Calculated results with some random noise added

HfO2, C_O bound to a nearest-neighbour O vacancy carrying total charge 0, polar orthorhombic
functional: approximate r2SCAN
diffusion barrier (along [0 0 1]): 1.19 eV